{"formula": "RuMnLaSrO₆", "sg": "No. 7", "case": "temp. 300 K", "xc": "ML-r2SCAN+U", "kL (no isotope scattering) [W/(m·K)]": 2.99}